Estimates, from a fitted model

For each compound: ML-estimated dielectric constant; ML-estimated volume per atom [Å³]
NaIrGe$_2$O$_6$ (C2/c) is 8.1, 11.9
SbBr5 is 6.0, 37
Ba$_2$Mg$_{0.97}$Zn$_{0.03}$WO$_6$ is 18.4, 13.3
Hf0.25Zr0.25Ti0.25Sn0.25S0.4O1.6 is 28.1, 13.8
Ho$_2$ZnTe$_6$O$_{16}$ is 17.5, 15.1
Na$_2$PtO$_4$ is 7.9, 12.3
YbAl$_2$ClO$_4$ (P4/mmm) is 10.1, 12.9
ClF$_5$ (chlorine pentafluoride) (C2/c) is 4.03, 14.9
KFeSbO$_4$ is 9.7, 14.5
YbCoSe$_3$ is 17.8, 21
Yb3BiS3O3 is 24.6, 17.7
YHMoO$_8$W is 10.9, 12.1
Nd$_2$MnCoO$_6$ is 17.8, 11.5
MgAuO$_2$ is 11.5, 11.6
Al$_{0.97}$B$_{0.03}$N is 9.3, 10.3
MgV2CuSe7 is 13.5, 22
Sr$_2$CrF$_7$ is 7.5, 13.7
SrW$_3$Br$_2$O$_{15}$ is 11.9, 15.1
Li2Mo2O7 is 9.3, 12.9
H$_{0.12}$Sn$_{0.88}$PbO$_3$ is 52, 13.6
BS$_{12}$SmTb$_6$ is 17.6, 21
Ca6NdSb6BrO22 is 14.6, 13.4
AlSe (aluminum monoselenide) is 8.4, 24
K$_2$BaH$_8$S$_2$O$_{12}$ is 6.5, 12.1
BaTi$_2$CoO$_6$ is 30.5, 12.0
GdCl$_{0.8}$F$_{0.2}$O is 13.8, 16.5
Sm$_{0.75}$La$_{0.25}$PO$_3$ is 11.9, 13.7
LaPtTaO6 is 19.4, 13.5
Cs3Cd3SbBr12 is 9.4, 36
SmZrTaO$_6$ is 30.1, 12.9
Ni$_2$CoS$_2$O$_7$ is 7.3, 11.4
Ca$_2$BeGe$_2$O$_7$ is 12.9, 12.4